Neural-network predictions for possibly hypothetical materials

## SrHf0.5Ti0.5O3/LaGaO3 on KNb0.5Sb0.5O3(001)
an ML model of a dielectric-dependent hybrid with spin–orbit coupling results
remark: this method failed a lab check
CBO (LaGaO3 − SrHf0.5Ti0.5O3): 0.92 eV

## barium iridium silicide (BaIrSi3) (#107)
ML-PBEsol with spin–orbit coupling results
ρ(300 K): 34.0 μΩ cm

## Mg2SbN3 (Cmc21)
ML-r2SCAN results
direction-averaged phonon thermal conductivity of the isotopically pure crystal at 300 K from the Boltzmann transport equation with r2SCAN: 43 W/m-K

## calcium lanthanum hydride (Ca3LaH9) (#156)
ML-r2SCAN results
hole effective mass: 0.66 m0